At the ML-DFT-r2SCAN level, the (111) surface of Nb5AgIr2 in P-4m2 shows a work function of 3.9 eV.